Estimates for ideal, clean interfaces

[surrogate r²SCAN+rVV10] orthorhombic NiSi(111) on tetragonal Hf₅Te₄(110): ideal work of separation = 2 J m⁻²
[surrogate r²SCAN+rVV10] I-42d CuInTe2(001) on P42/mnm MgF2(100): ideal work of separation = 0.3 J m⁻²
[surrogate r²SCAN+rVV10] cubic SrO(100) on tetragonal BaCu₂O₂(001): ideal work of separation = 1 J m⁻²
[surrogate r²SCAN+rVV10] cubic RuSi(100) on cubic MgSe₂(100): ideal work of separation = 1.5 J m⁻²
[surrogate r²SCAN+rVV10] Pnnm Pd2B(110) on P-421m BaS3(101) (remark: this method failed a lab check: work of separation): ideal work of separation = 1.1 J m⁻²
[surrogate r²SCAN+rVV10] cubic ScPt(110) on cubic Pd₁₆S₇(110): ideal work of separation = 3.2 J m⁻²
[surrogate r²SCAN+rVV10] interface between TiAl(101) and LaInO₃(001) (orthorhombic perovskite type) (remark: this method failed a lab check: a work of adhesion's change between two substrates): ideal work of separation = 3 J m⁻²
[surrogate r²SCAN+rVV10] hexagonal Zr₃Al₃C₅(0001) on cubic LaH₂(111): ideal work of separation = 2.1 J m⁻²
[surrogate r²SCAN+rVV10] Fm-3m Co2FeSi(110) on C2/c ZrMo2O8(001) (remark: this method failed a lab check: work of separation): ideal work of separation = 1.7 J m⁻²
[surrogate r²SCAN+rVV10] P6/mmm ZrB2(10-11) on Imma BaAg2(112): ideal work of separation = 1.8 J m⁻²
[surrogate r²SCAN+rVV10] interface between Pb(001) and KBr(001) (rock salt type) (remark: this method failed a lab check: a work of adhesion's change between two substrates): ideal work of separation = 0.3 J m⁻²
[surrogate r²SCAN+rVV10] interface between Ru(0001) and Ta₂Si(112) (CuAl2 type) (remark: this method has passed no lab check, and failed one on pairs that react): ideal work of separation = 5.1 J m⁻²
[surrogate r²SCAN+rVV10] Pnma Bi2S3(100) on Pm-3m PbTiO3(100): ideal work of separation = 0.5 J m⁻²
[surrogate r²SCAN+rVV10] tetragonal K₂MgH₄(001) on cubic AlP(100): ideal work of separation = 1 J m⁻²
[surrogate r²SCAN+rVV10] tetragonal Ag₂BaGeS₄(100) on tetragonal CdAs₂(100): ideal work of separation = 0.6 J m⁻²
[surrogate r²SCAN+rVV10] cubic LaPd₃(100) on AlB2-type ThNi₂(101̄1): ideal work of separation = 3.4 J m⁻²
[surrogate r²SCAN+rVV10] interface between Ir(001) and HfC(110) (rock salt type) (remark: this method has passed no lab check, and failed one on pairs that react): ideal work of separation = 5.5 J m⁻²
[surrogate r²SCAN+rVV10] orthorhombic Ni₂Ge(001) on hexagonal VP(101̄0): ideal work of separation = 3.2 J m⁻²
[surrogate r²SCAN+rVV10] C2/m NbTe2(20-1) on P6/mmm NbB2(0001): ideal work of separation = 2.2 J m⁻²
[surrogate r²SCAN+rVV10] B2 YAg(100) on cubic SrZrO₃(100) (remark: this method failed a lab check: work of separation): ideal work of separation = 2.1 J m⁻²
[surrogate r²SCAN+rVV10] interface between Nb(110) and VN(001) (rock salt type) (remark: this method has passed no lab check, and failed one on pairs that react): ideal work of separation = 3 J m⁻²
[surrogate r²SCAN+rVV10] orthorhombic NiSi(011) on fcc Cu(100): ideal work of separation = 3.1 J m⁻²
[surrogate r²SCAN+rVV10] cubic HfN(100) on sillenite Bi₁₂GeO₂₀(100) (remark: this method failed a lab check: work of separation): ideal work of separation = 2.4 J m⁻²
[surrogate r²SCAN+rVV10] tetragonal PrOCl(001) on tetragonal AlGaAs₂(001) [zincblende (100)]: ideal work of separation = 0.5 J m⁻²
[surrogate r²SCAN+rVV10] cubic CuBr(100) on tetragonal AgIn₅Se₈(001): ideal work of separation = 0.5 J m⁻²
[surrogate r²SCAN+rVV10] P63/mmc Hf(10-11) on P63/mmc Ru(10-11): ideal work of separation = 5.6 J m⁻²
[surrogate r²SCAN+rVV10] tetragonal TiAl(001) on orthorhombic PdSi(111): ideal work of separation = 4.2 J m⁻²
[surrogate r²SCAN+rVV10] interface between Ru(0001) and LaScO₃(001) (orthorhombic perovskite type) (remark: this method failed a lab check: a work of adhesion's change between two substrates): ideal work of separation = 1.8 J m⁻²
[surrogate r²SCAN+rVV10] hexagonal Mg(101̄0) on hexagonal VB₂(101̄1): ideal work of separation = 2.2 J m⁻²
[surrogate r²SCAN+rVV10] R-3m KDyS2(10-14) on P4/nmm LaCuOSe(100): ideal work of separation = 1 J m⁻²
[surrogate r²SCAN+rVV10] hexagonal Nb₂AlC(0001) on hexagonal LaCu₂(101̄1): ideal work of separation = 3.2 J m⁻²
[surrogate r²SCAN+rVV10] trigonal BaMg₂Sb₂(0001) on rhombohedral Sb₂TeSe₂(0001): ideal work of separation = 0.4 J m⁻²